Please note that all values here are machine-learned estimates of the indicated method's results, not actual calculations or measurements. Some random noise has been added.

Surrogate HSE06 | monolayer MoS2 in which the S monovacancy has captured an extra Al atom on the monolayer | binding energy (energy released when two neutral defects form a neutral pair) | 2.23 eV
Based on surrogate HSE06, the pair binding energy for Ag occupying one Ge site with a vacancy left by a missing Ge atom as its nearest neighbour in GeO2 (P42/mnm) (remark: all defects neutral) is estimated at about 1.4 eV.
Surrogate HSE06 complex binding energy (sum of the two neutral formation energies minus that of the neutral pair) for an interstitial Ag atom and As on the Sb sublattice in adjacent positions in the zinc-blende GaSb lattice: about 0.19 eV.
In the case of one Pd atom in place of a host N atom next to the Zr_i defect in Si2N2O, the binding energy (drop in energy from two distant neutral defects to one neutral pair) from surrogate HSE06 is 2.7 eV.
Evaluating the binding energy (energy released when two neutral defects form a neutral pair) for W at an interstitial site with interstitial Nb as its nearest neighbour in SiC (P63mc) with surrogate HSE06 gives 3.4 eV.
The entry for an extra Fe atom between lattice sites adjacent to Se occupying one O site in fluorite CeO2 records the surrogate HSE06 pair binding energy (energy of the isolated neutral defects minus that of the neutral pair) as about 0.4 eV.
The table lists the surrogate HSE06 pair binding energy (neutral charge states, negative if unbound) for a vacancy left by a missing Ge atom immediately neighbouring a single Mg atom replacing Ge in GeO2 (P42/mnm) as -1.01 eV.
For the first-neighbour pair formed by Hf on the W sublattice and a vacant W site in monolayer WSe2, surrogate HSE06 gives the neutral-pair binding energy (positive when the pair is more stable than its separate neutral parts) as 0.48 eV.
Density functional theory with surrogate HSE06 puts the pair dissociation energy (energy needed to split the neutral pair into isolated neutral defects) for bulk 2H-WSe2 with interstitial Ru sitting right next to a single H atom replacing Se at about 2.13 eV.
Surrogate HSE06 puts the pairwise binding energy for a complex of the Ge_Ga substitutional defect and one P atom in place of a host Ga atom at nearest-neighbour separation in Ga2O3 (remark: all defects neutral) at about -0.4 eV.
In this work, the binding energy (drop in energy from two distant neutral defects to one neutral pair) for Si2N2O with the Pd interstitial sitting right next to one B atom in an interstitial position at the surrogate HSE06 level is 3.36 eV.
Turning to the Ta interstitial paired with the Ta interstitial at nearest-neighbour distance in CdTe, the surrogate HSE06 binding energy (cost of moving the two defects far apart, all species neutral) amounts to 3.0 eV.
